1. SiTeO5 (space group C2, #5): ML-r2SCAN+rVV10 effective mass of electrons 0.61 m₀
2. Pt2YGe2(1 0 3) (space group I4/mmm, #139): ML-r2SCAN+rVV10 work function 4.36 eV
3. Zn7Sn4 (space group R-3m): ML-DFT (r2SCAN) shear modulus of elasticity 20.5 GPa
4. BaGaSnH (space group P3m1), Si on Ga's site: ML-r2SCAN with HSE06 band edges (remark: further charges may be stable) transition level ε(+1/0) measured from the VBM 0.81 eV